Surrogate-model predictions

crystal	symmetry	case	method	binding energy, neutral complex from neutral partners [eV]
HfO2	Pca21	nearest-neighbor pair of a V_Hf vacancy and phosphorus replacing a hafnium atom	estimated HSE06	3.96